Machine-learning estimates, not calculations

| compound | method | work of separation [J/m^2] |
|---|---|---|
| Ru5Si3(010) on top of ScPt3(100) | surrogate r²SCAN+rVV10 | 4.05 |
| P-3m1 MgI2(01-11) on I-42m Cu2HgGeS4(110) | surrogate r²SCAN+rVV10 | 0.29 |